Machine-learning estimates, not calculations

Formula & Symmetry & System & Method & Remark & Result \\
\hline
LiTaO3 & R3c & interstitial Sb atoms in the +3 charge state, rhombohedral & ML-predicted r2SCAN & - & long-range migration barrier 2.3 eV \\
rhombohedral LaAlO3 & - & Ga_Al-Sn_La complex & ML-HSE06 & - & binding energy (attraction positive) for Ga_Al(+1) + Sn_La(+1) → Ga_Al–Sn_La(+2) 0.08 eV \\
zinc-blende GaP & - & O_P substitutional defect with Mo substituting for Ga as its nearest neighbour & estimated HSE06 & shallow levels aren't counted & (0/-1) level measured from the valence band maximum 1.71 eV \\
rutile TiO2 & P42/mnm & vacancy of Ti next to interstitial Fe & ML-estimated HSE06 & - & binding energy for E_F pinned at mid-gap 1.47 eV \\